In0.75Al0.25As0.5P0.5/In0.125Al0.0625Ga0.8125As on In0.375Al0.625As(001) by ML-HSE06 with spin–orbit coupling (remark: this method failed a lab check) → VBO (first layer relative to the second layer) -0.35 eV
Al<sub>0.6</sub>Ta<sub>0.35</sub>Si<sub>0.05</sub>O<sub>1.875</sub> glass by ML-DFT-r2SCAN (remark: a learned potential made the glass) → formation energy -3.04 eV atom⁻¹
tetragonal Sc<sub>2</sub>Ta<sub>2</sub>Te<sub>4</sub>IrPtRh<sub>2</sub> [I-42d] by ML-DFT-r2SCAN → effective mass of electrons 0.90 mₑ
monoclinic Mg<sub>2</sub>WO<sub>5</sub> [C2/c] by ML-DFT-r2SCAN → G-modulus 74 GPa
monoclinic Cr<sub>2</sub>HfS<sub>4</sub> [C2/m] by ML-DFT-r2SCAN → ΔE<sub>f</sub> -1.24 eV atom⁻¹
GdScH2Br4 [P-6m2], (10-11) surface by ML-r²SCAN+rVV10 → surface energy 0.36 J/m2
tetragonal Na<sub>2</sub>KMg<sub>2</sub>F<sub>7</sub> [I4/mmm] by ML-DFT-r2SCAN → estimated band-gap energy 7.51 eV
amorphous SiO2/HfO2 with an oxide layer of 75% In and 25% Sr by ML-DFT-r2SCAN (remark: a learned potential made the glass; this method failed a lab check; the HfO2 is largely crystalline) → shift in threshold voltage -0.513 V